CuPd (110)–TaN-terminated TaN (0001) (ε-TaN type) interface by ML-r2SCAN+rVV10 (remark: this method failed a lab check) → work of separation 2.4 J m⁻²
(10-11)-oriented hexagonal UBiAuO₆ surface (P-6c2) by ML-r2SCAN+rVV10 → VBM depth below vacuum 6.3 eV
a-B–Si–O (31.2 at.% B, 7.3 at.% Si and 61.5 at.% O) by ML-r2SCAN+rVV10 (remark: a learned potential made the glass) → ρ 2.0 g/cm³
a-Zr–Hf–Bi–O (17 at.% Zr, 12.9 at.% Hf, 4.1 at.% Bi and 66 at.% O) by ML-r2SCAN+rVV10 (remark: a learned potential made the glass) → ρ 7.4 g/cm³
a-B–Al–Si–O–N (22.3 at.% B, 14.9 at.% Al, 6.6 at.% Si, 30.9 at.% O and 25.3 at.% N) by ML-r2SCAN with HSE06's shift (remark: a learned potential made the glass; this method failed a lab check) → predicted Tauc gap 5.0 eV
Pu3Co3Sn4 (I-43d) by ML-DFT (r2SCAN) → E_f -0.3 eV atom⁻¹
AgSbO₃/BiAl₀.₅Y₀.₅O₃ heterojunction, pseudomorphic on NaNbO₃(001) by an ML model of a dielectric-dependent hybrid with spin–orbit coupling (remark: this method failed a lab check) → CBO (second layer − the first layer) 2.4 eV
rhombohedral Cu₅GeB₆F₃₂ (R3m) by ML-r2SCAN+U → effective mass of a hole (m*_h) 27 m₀
(10-10)-oriented hexagonal BaSb₄O₁₁ surface (P6₃22) by ML-DFT (r2SCAN) → surface energy γ 1.3 J m⁻²
LiAl2TaO6 (Pm) by ML-DFT (r2SCAN) → shear modulus G 110 GPa
(10-11)-oriented rhombohedral Sr₂Rh₃Zn₈Mg₆ surface (R-3m) by ML-DFT (PBEsol) → surface energy γ 1.0 J m⁻²
hexagonal SrPd₂In₉ (P6/mmm) by ML-DFT (r2SCAN) → ρ(300 K) 39 μΩ-cm